crystal	space group	case	method	remark	result
junction between In₀.₁₂₅Ga₀.₈₇₅Sb and In₀.₇₅Al₀.₂₅As₀.₁₂₅P₀.₈₇₅, strained to InP (001)	-	-	ML-HSE06+SOC	this method failed a lab check	conduction-band offset (second layer minus the first layer) -0.18 eV
CuZn₂InS₄	#121	vacant In site	ML-r2SCAN with HSE06 band edges	further charges may be stable	charge-state transition level (0/-1) referenced to the VBM 0.68 eV
Na2PdBr6	Pnma	-	ML-r2SCAN+rVV10	-	m_e* 1.44 mₑ
Ca₃ZnSn₄Se₆S₂	#2	-	ML-r²SCAN	-	m_h* 0.321 mₑ
amorphous CaO-P₂O₅ (32.5 mol% P₂O₅, balance CaO)	-	-	ML-r²SCAN	a learned potential made the glass	total dielectric constant (electronic + ionic) 8.7
fcc Pt(111)/orthorhombic LaYO₃(001) interface, lattice match 3	-	-	ML-r2SCAN+rVV10	this method failed a lab check	W_sep 1.92 J/m²
ZrN	#221	-	ML-r²SCAN	-	heat of formation -1.64 eV atom⁻¹
Sc₅Si₃/Si(100) contact, with interfacial Be	-	-	ML-r2SCAN with HSE06 band edges	this method failed a lab check	n-type Schottky barrier 0.21 eV
Ca₃SO₂	#1	(221̄) slab, from the bulk band edges	ML-HSE	-	IP 4.76 eV
amorphous Nb₂O₅-TeO₂-GeO₂-SiO₂ (33.3 mol% Nb₂O₅, 16 mol% GeO₂ and 14.7 mol% SiO₂, balance TeO₂)	-	-	ML-r2SCAN+rVV10	a learned potential made the glass	volumetric mass density 4.40 g/cm3
W₂CoB₂	#71	-	ML-r2SCAN, quasi-harmonic to first order	-	r²SCAN orientation-averaged coefficient of linear thermal expansion at room temperature 5.4 ×10⁻⁶ K⁻¹
RbBi₂O₆	#162	-	ML-r2SCAN+rVV10	-	predicted energy band gap 0.12 eV